Estimates, from a fitted model

It is well established that the ML-estimated bulk modulus of Hf1 O3 P1 (R-3) is 71 GPa.